| crystal | symmetry | case | theory | defect formation enthalpy ΔHf [eV] |
|---|---|---|---|---|
| Ca6TiCuReSO12 | P1, No. 1 | neutral missing Ca atom, under calcium-rich conditions | ML-r²SCAN | 6.02 |